Estimates, from a fitted model

Columns: ML-estimated modulus of compression [GPa]; ML-estimated volume per atom [Å³]; ML-estimated Debye characteristic temperature [kelvin]; ML-estimated formation enthalpy [eV atom⁻¹]
Mg0.7Pd0.3: 66, 18.8, 320, -0.48
Li3ScH6: 37.2, 8.7, 720, -0.49
Sm1.98Bi0.02Ru2O7: 191, 12.3, 470, -2.45
NaAs(GeO3)2: 57, 13.1, 390, -1.82
Mn3Cu0.87C0.13S0.86 (Pm-3m, #221): 91, 14.0, 360, -0.31
In0.21Sn0.79Te: 37.1, 32, 180, -0.31
Mg0.71Cr0.29O: 160, 9.6, 790, -2.79
RuSe1.95S0.01: 155, 17.3, 410, -0.58